MoNi₃/ZnTe(001) stack
functional: ML-r²SCAN with HSE06 band edges
remark: this method failed a lab check
Schottky barrier height for electrons: 1.5 eV

HfRu/AlAs(001) stack
functional: ML-r²SCAN with HSE06 band edges
remark: this method failed a lab check
Schottky barrier height for electrons: 0.8 eV

ScNi₂/Si(110) stack, with Ge segregated at the interface
functional: ML-r²SCAN with HSE06 band edges
remark: this method failed a lab check
Schottky barrier height for electrons: 0.4 eV

Hf₂Ga₃/Si(111) stack, with Y segregated at the interface
functional: ML-r²SCAN with HSE06 band edges
remark: this method failed a lab check
Schottky barrier height for electrons: 0.3 eV

V₂AlC/ZnO(101̄0) stack
functional: ML-r²SCAN with HSE06 band edges
remark: this method failed a lab check
Schottky barrier height for electrons: -0.2 eV

Mo₃Ga/AlN(0001) stack
functional: ML-r²SCAN with HSE06 band edges
remark: this method failed a lab check
Schottky barrier height for electrons: 2.4 eV

Ni2Ga3 on c-BN(110)
functional: ML-r²SCAN with HSE06 band edges
remark: this method failed a lab check
Schottky barrier height for electrons: 2.6 eV

PtTe₂/AlN(0001) stack
functional: ML-r²SCAN with HSE06 band edges
remark: this method failed a lab check
Schottky barrier height for electrons: 1.6 eV

AuCu₃/c-BN(110) stack
functional: ML-r²SCAN with HSE06 band edges
remark: this method failed a lab check
Schottky barrier height for electrons: 2.6 eV

TiH/Si(110) stack
functional: ML-r²SCAN with HSE06 band edges
remark: this method failed a lab check
Schottky barrier height for electrons: 0.3 eV

Nb5Sb4 on SiGe(001)
functional: ML-r²SCAN with HSE06 band edges
remark: this method failed a lab check
Schottky barrier height for electrons: 0.6 eV

VNi₂Ga/Ga₂AsP(001) stack
functional: ML-r²SCAN with HSE06 band edges
remark: this method failed a lab check
Schottky barrier height for electrons: 1.0 eV

BaGe/3C-SiC(100) stack
functional: ML-r²SCAN with HSE06 band edges
remark: this method failed a lab check
Schottky barrier height for electrons: 0.5 eV

Nb₃Ga/SiGe(100) stack
functional: ML-r²SCAN with HSE06 band edges
remark: this method failed a lab check
Schottky barrier height for electrons: 0.5 eV

ScPd₃/InP(100) stack
functional: ML-r²SCAN with HSE06 band edges
remark: this method failed a lab check
Schottky barrier height for electrons: 0.3 eV

WIr/c-BN(001) stack
functional: ML-r²SCAN with HSE06 band edges
remark: this method failed a lab check
Schottky barrier height for electrons: 3.5 eV

HfRh₃/AlN(0001) stack
functional: ML-r²SCAN with HSE06 band edges
remark: this method failed a lab check
Schottky barrier height for electrons: 3.1 eV

CaSi₂/4H-SiC(0001̄) stack
functional: ML-r²SCAN with HSE06 band edges
remark: this method failed a lab check
Schottky barrier height for electrons: 2.6 eV

Ru₂P/CdTe(001) stack
functional: ML-r²SCAN with HSE06 band edges
remark: this method failed a lab check
Schottky barrier height for electrons: 0.5 eV

Pt7Cu on GaN(000-1)
functional: ML-r²SCAN with HSE06 band edges
remark: this method failed a lab check
Schottky barrier height for electrons: 1.2 eV

CuTe/GaSb(100) stack
functional: ML-r²SCAN with HSE06 band edges
remark: this method failed a lab check
Schottky barrier height for electrons: 0.4 eV

LaZn/InAlAs₂(001) stack
functional: ML-r²SCAN with HSE06 band edges
remark: this method failed a lab check
Schottky barrier height for electrons: 0.1 eV

CuTe/SiGe(100) stack
functional: ML-r²SCAN with HSE06 band edges
remark: this method failed a lab check
Schottky barrier height for electrons: 0.6 eV

Pd2Ge on AlN(0001)
functional: ML-r²SCAN with HSE06 band edges
remark: this method failed a lab check
Schottky barrier height for electrons: 2.6 eV